Machine-learning estimates, not calculations

cubic SrPd2(100)/cubic HoTe(100) interface
functional: surrogate r²SCAN+rVV10
work per unit area to separate the interface into two free surfaces: 1.77 J m⁻²